ML estimates for possibly hypothetical materials (not calculations)

Ce2CuZr5N10 [Cm] was studied in ML-r²SCAN, where its incompressibility equals 190 GPa.
LiCa6Mg4ScS12 [C2] was studied in ML-r2SCAN+rVV10, where its incompressibility equals 67 GPa.
copper(II) sulfide [P6_3/mmc, no. 194] was studied in ML-r2SCAN+rVV10, where its incompressibility equals 88 GPa.
Within ML-r2SCAN+rVV10, BaDy2MnS6 [C2/m, no. 12] is found to have an incompressibility of 55 GPa.
Within ML-r²SCAN, RbLi8Tl7Zn8Se16 [P3m1, no. 156] is found to have an incompressibility of 36.7 GPa.
TaCo6Rh [P4/mmm, no. 123] was studied in ML-r²SCAN, where its incompressibility equals 210 GPa.
Zn8In8Ga9Ag9Pd10 [P4/mmm, no. 123] was studied in ML-r²SCAN, where its incompressibility equals 104 GPa.
ZrAgInSn [Pmmm] was studied in ML-r²SCAN, where its incompressibility equals 96 GPa.
Within ML-r²SCAN, CeNiSi [I41md] is found to have an incompressibility of 101 GPa.
Within ML-r²SCAN, CaLa4Fe12Si7Au3 [R3m, no. 160] is found to have an incompressibility of 98 GPa.
Within ML-r2SCAN+rVV10, BaCaTe2 [R-3m] is found to have an incompressibility of 36.3 GPa.
Within ML-r²SCAN, UIr2Ga2 [I4/mmm, no. 139] is found to have an incompressibility of 162 GPa.
LaSbIn2S4 [P2/m, no. 10] was studied in ML-r2SCAN+rVV10, where its incompressibility equals 44.8 GPa.
Within ML-r²SCAN, YMgPt4 [Cmmm, no. 65] is found to have an incompressibility of 168 GPa.
Y2InGa [P4/mmm] was studied in ML-r²SCAN, where its incompressibility equals 65 GPa.
Zr2CAs [P6_3/mmc, no. 194] was studied in ML-r2SCAN+rVV10, where its incompressibility equals 170 GPa.